# Predictions of a model fitted to DFT for known or invented materials

According to ML-hybrid DFT (HSE06), Mn2Tl2Ag5O12 (space group C2) has an energy of formation of -0.60 eV/atom.